Estimated by a model fitted to DFT

At the ML-estimated r²SCAN+rVV10 level, P-3m1 TiSe2(0001) on Pm-3m ScPt3(111) shows a work of separation of 1.49 J m⁻².

At the ML-estimated r²SCAN+rVV10 level, a Fm-3m Co(100)/Fm-3m CoSi2(110) stack shows a work of separation of 4.53 J m⁻².

At the ML-estimated r²SCAN+rVV10 level, an I4_1/a CaZnF4(001)/Fm-3m Cs2ZrCl6(100) stack shows a work of separation of 0.24 J m⁻².

According to ML-estimated r²SCAN+rVV10, a Fm-3m PbS(110)/Fm-3m NaCl(100) stack has a work of separation of 0.29 J m⁻².